(100)-oriented SnIn2MgO6 surface (space group Pna2_1, #33), from the bulk band edges by ML-r2SCAN -> electron affinity 4.62 eV
chalcopyrite SnBeP2 by ML-r2SCAN+rVV10 and r2SCAN -> largest shear d 0.65 pC/N
Al4BaO6I2 (space group I4/mmm, #139) by ML-r2SCAN+rVV10 -> mean sound speed 3.16 km/s
MgGd2O4 (space group P6_3/mmc, #194), calculated at 300 K by ML-r2SCAN -> lattice thermal conductivity (c) 5.5 W/(m K)